MgLa7Br12 (space group R-3), (11-20) surface, from the bulk band edges; ML-r2SCAN+rVV10; ionization energy 3.55 eV
Sc5Sn3 on diamond(111); ML-r2SCAN with HSE06 band edges (remark: this method failed a lab check); n-type SBH 4.00 eV
monoclinic Ca3 Cu2 F14 Mg2 (space group C2/m); ML-r2SCANh; formation enthalpy -3.45 eV per atom
hafnium strontium titanium aluminum oxynitride glass (Sr/(Hf+Sr+Ti+Al) = 0.35, Ti/(Hf+Sr+Ti+Al) = 0.25, Al/(Hf+Sr+Ti+Al) = 0.05, N/(N+O) = 0.42); ML-DFT (r2SCAN) (remark: a learned potential made the glass); low-frequency dielectric constant 17.7